formula & space group & case & functional & remark & result \\
\hline
Ba7Zr(BO3)6 & R-3 & gadolinium substituting for barium (GdBa) & ML-DD-RSH-CAM & further charges may be stable; 4f levels left out & (0/-) charge transition level above the VBM 7.04 eV \\
TlNdSe2 & R-3m & at 300 K & ML-r2SCAN+rVV10 & - & κL (isotopically pure) 1.48 W/m·K \\
P63/mmc Hf3Al3C5(0001) on F-43m ErNiSb(110) & - & - & ML-r2SCAN+rVV10 with HSE06 band edges & this method failed a lab check; 4f levels left out & n-type SBH 0.30 eV \\
Pm-3m PbTiO3(100) on I-43m Ca4Al6O13(100) & - & - & ML-r2SCAN+rVV10 with HSE06 band edges & - & valence-band offset (PbTiO3 minus Ca4Al6O13) 1.16 eV \\
silver containing dissolved yttrium at 600 kelvin & - & - & ML-DFT (r2SCAN) & - & segregation free energy at grain boundaries (ΔF_seg) -0.40 eV \\
nickel containing dissolved sulfur at 800 kelvin & - & - & ML-DFT (r2SCAN) & - & segregation free energy at grain boundaries (ΔF_seg) -1.20 eV \\
ZnAl2Te4 & I-42m & terbium substituting for tellurium (TbTe), in the growth that favours it most & ML-r2SCAN with HSE06 band edges & further charges may be stable & defect formation energy E^f for a mid-gap Fermi level 3.46 eV \\
I4/mmm Ba3In2O6(001) covered by Fm-3m ZrN(100) & - & - & ML-r2SCAN+rVV10 with HSE06 band edges & this method failed a lab check & n-type SBH -0.44 eV \\
amorphous Mo0.49La0.42B0.09 & - & - & ML-DFT (r2SCAN) & a learned potential made the glass; the modulus is about 15% above a fully relaxed glass's & Young's modulus E 46.2 GPa \\
GaN(0001)–YB2 interface & - & - & ML-r2SCAN with HSE06 band edges & this method failed a lab check & n-type SBH 0.79 eV \\
AgHg2AlSe4 & I-4 & - & ML-r2SCAN+rVV10 & - & valence-band hole effective mass 0.85 m0 \\
I-4 ZnGa2S4(100) covered by P4/mmm MnGa(001) & - & - & ML-r2SCAN+rVV10 with HSE06 band edges & this method failed a lab check & n-type SBH 1.77 eV \\
Na18Cd11Ge9AsHS39 & P1 & - & ML-DFT (r2SCAN) & - & high-frequency dielectric constant ε∞ (r2SCAN) 4.42 \\
BaBe4Ni4Ir5 & I41/acd & Ir/Ni site exchange, charge: 0 & ML-DFT (r2SCAN) & - & antisite pair formation energy (nearby sites) 0.00 eV \\
nickel containing dissolved rhenium at 650 kelvin & - & - & ML-DFT (r2SCAN) & - & segregation free energy at grain boundaries (ΔF_seg) -0.16 eV \\
Co2TaGa & P63/mmc & neutral tantalum vacancy defect (VTa), Ta-rich & ML-DFT (PBEsol) & - & ΔEf 3.62 eV \\
Y5SbCu4 (001) surface & I4/m & - & an ML model of the study of adsorption in HSE06+D4 (starting from r2SCAN+rVV10's structures) & - & adsorption energy E_ads of CO calculated using HSE06 with the D4 dispersion correction -2.44 eV \\
Sr2TaAl4IrN3 & Imma & - & ML-DFT (r2SCAN) & - & intraband plasma frequency 3.06 eV \\
NiPdI6 & P-31c & - & ML-r2SCAN+U+rVV10 & - & electron effective mass m* 1.91 m0 \\
amorphous zirconium aluminum silicon hafnium oxynitride (Al/(Zr+Al+Si+Hf) = 0.26, Si/(Zr+Al+Si+Hf) = 0.19, Hf/(Zr+Al+Si+Hf) = 0.03, N/(N+O) = 0.36) & - & - & ML-r2SCAN+rVV10 & a learned potential made the glass & formation energy -2.67 eV/atom \\
amorphous Nb56Ti44 oxide & - & - & ML-r2SCAN+rVV10 & a learned potential made the glass & mass density (ρ) 4.22 g cm⁻³ \\
Li2YNpO6 & R-3 & - & ML-DFT (r2SCAN) & - & ε_inf 4.57 \\
FePd5Ni6 & Immm & - & ML-DFT (r2SCAN) & - & E_f -0.01 eV/atom \\
MgZnO (Mg fraction 0.125)/AlGaN (Al fraction 0.25) interface, coherently strained to (10−10)-oriented GaN & - & - & ML-HSE06 + spin-orbit coupling & this method failed a lab check & conduction-band offset (Al0.25Ga0.75N minus Mg0.125Zn0.875O) 0.44 eV \\
I4/mmm Ba4Sb2O(001)/P-4m2 HgCdTe2(112) [zincblende (110)] junction & - & - & ML-r2SCAN+rVV10 & this method failed a lab check & W_sep 0.62 J m⁻² \\
La6Mg23Ba & Fm-3m & - & ML-r2SCAN, quasi-harmonic to first order & - & αV/3 at 300 K (r2SCAN) 16.2 ×10⁻⁶ K⁻¹ \\
Cs2HgO2 (011) surface & Immm & - & ML-DFT (r2SCAN) & - & VBM depth below vacuum 2.82 eV \\
CaSnSe3 & Pnma & - & ML-PBE0 & without LO-TO splitting & maximum zone-center phonon frequency (no LO-TO splitting) 252 cm^-1 \\
Mg2Au2Sc & P4/mbm & - & ML-DFT (r2SCAN) & - & intraband plasma frequency 4.61 eV \\
amorphous lanthanum silicon tantalum oxynitride (Si/(La+Si+Ta) = 0.28, Ta/(La+Si+Ta) = 0.23, N/(N+O) = 0.26) & - & - & an ML model of a learned potential & - & mass density (ρ) 5.99 g cm⁻³ \\
amorphous Hf0.47Zr0.36Nb0.17O2.08 & - & - & ML-DFT (r2SCAN) & a learned potential made the glass & dielectric constant κ (static) 21.6 \\
R-3m B(01-12)/P63/mmc Os(10-10) junction, fit 2 & - & - & ML-r2SCAN+rVV10 & this method failed a lab check & W_sep 4.95 J m⁻² \\